film of cubic ScPtSb(110) on tetragonal CuGaS2(101)
functional: ML-r2SCAN+rVV10 with HSE06 band edges
valence-band edge of ScPtSb above that of CuGaS2: 1.2 eV

film of cubic NaBr(110) on monoclinic GeS2(001)
functional: ML-r2SCAN+rVV10 with HSE06 band edges
valence-band edge of NaBr above that of GeS2: 0.3 eV